Machine-learning estimates, not calculations

formula & symmetry & system & functional & remark & result \\
\hline
tungstenite (WS2) & P63/mmc & C on W's site next to Sc on W's site & ML-predicted HSE06 & shallow levels aren't counted & (-2/-3) level measured from the valence band maximum 1.28 eV \\
Hf0.5Zr0.5O2 in hafnia's polar orthorhombic form, with Hf and Zr in alternate (001) planes & - & 1NN complex of the As_O substitutional defect with Al occupying one Zr site & ML-HSE06 & shallow levels aren't counted & position of the 0/-2 level above the VBM 2.94 eV \\
SiGe, ordered as zinc blende (the real alloy is random) & - & nearest-neighbor pair of Sc at a Si site and Ba at a Si site & estimated HSE06 & shallow levels aren't counted & -1/-2 charge-state transition energy above the VBM 0.9 eV \\
monoclinic HfO2 & - & Re_Hf-Si_Hf complex & ML-HSE06 & shallow levels aren't counted & +3/+2 level relative to the VBM 2.15 eV \\
diamond-cubic Ge & Fd-3m & interstitial O next to interstitial vanadium (V, which isn't a vacancy) & ML-HSE06 & shallow levels aren't counted & (2+/+) charge transition level above the VBM 0.11 eV \\
Si-I & - & interstitial Cr paired with a single Sb atom replacing Si at nearest-neighbour distance & ML-estimated HSE06 & shallow levels aren't counted & position of the +2/+1 level above the VBM 0.7 eV \\
wurtzite AlN & - & vacancy of N next to interstitial Ni & estimated HSE06 & shallow levels aren't counted & transition level above valence band (-1/-2) 5.23 eV \\
β-Ga2O3 & - & N substituting for O next to Ta on the Ga site & estimated HSE06 & shallow levels aren't counted & thermodynamic charge transition level (+2/+1) from the valence band 1.03 eV \\
zircon, ZrSiO4 & - & Zn_Si-Cl_i complex & estimated HSE06 & shallow levels aren't counted & thermodynamic charge transition level (+1/0) from the valence band 0.93 eV \\
C & Fd-3m & As on C's site next to Au on C's site & ML-predicted HSE06 & shallow levels aren't counted & transition level for +1/0 relative to the VBM 0.67 eV \\
bulk 2H-WSe2 & - & chlorine substituting for selenium next to silicon at a tungsten site & ML-predicted HSE06 & shallow levels aren't counted & 0/-1 charge-state transition energy above the VBM 0.25 eV \\
zircon-type HfSiO4 & - & Mo_Hf-Sc_Si complex & ML-estimated HSE06 & shallow levels aren't counted & transition level above valence band (-2/-3) 6.68 eV \\
sinoite (Si2N2O) & - & nearest-neighbour pair of a single N atom replacing O and one Zn atom in place of a host Si atom & ML-estimated HSE06 & shallow levels aren't counted & transition level for -2/-3 relative to the VBM 4.05 eV \\
tetragonal SrTiO3 & I4/mcm & F at an O site paired with Re replacing a Ti atom & surrogate HSE06 & shallow levels aren't counted & ε(+2/+1) referenced to the valence band edge 2.84 eV \\
cubic InP & F-43m & nitrogen at a phosphorus site paired with substitutional tin on the indium sublattice & ML-estimated HSE06 & shallow levels aren't counted & location of ε(0/-1) above the valence band edge 1.33 eV \\
baddeleyite (ZrO2) & - & Ca in place of one Zr atom next to a P atom occupying an O site & estimated HSE06 & shallow levels aren't counted & transition level for -1/-3 relative to the VBM 3.14 eV \\
alpha-quartz SiO2 & P3221 & complex of F on the O site and a Na_i interstitial & ML-estimated HSE06 & shallow levels aren't counted & 0/-2 charge-state transition energy above the VBM 7.59 eV \\
anatase TiO2 & - & Ca on Ti's site next to Ga on Ti's site & ML-estimated HSE06 & shallow levels aren't counted & (+1/0) level measured from the valence band maximum 0.79 eV \\
wurtzite GaN & - & 1NN complex of Si occupying one Ga site with P occupying one Ga site & ML-estimated HSE06 & shallow levels aren't counted & +3/+1 thermodynamic level (from VBM) 2.38 eV \\
zinc-blende ZnSe & F-43m & Ba on the Zn sublattice and an interstitial Cl atom side by side & ML-estimated HSE06 & shallow levels aren't counted & +1/0 level, VBM-referenced 0.71 eV \\
c-BAs & - & lutetium atom occupying a boron site paired with a copper atom at an interstitial site & estimated HSE06 & shallow levels aren't counted & +1/-1 charge-state transition energy above the VBM 1.7 eV \\
hexagonal La2O3 & - & N on O's site next to interstitial Li & estimated HSE06 & shallow levels aren't counted & 0/-2 thermodynamic level (from VBM) 5.18 eV \\
molybdenite (MoS2) & P63/mmc & Hf in place of one Mo atom paired with Na replacing a Mo atom & surrogate HSE06 & shallow levels aren't counted & transition level above valence band (0/-1) 0.07 eV \\
α-Al2O3 & R-3c & Fe-on-Al substitution in the first coordination shell of Sb substituting for Al & surrogate HSE06 & shallow levels aren't counted & transition level above valence band (-3/-4) 7.86 eV \\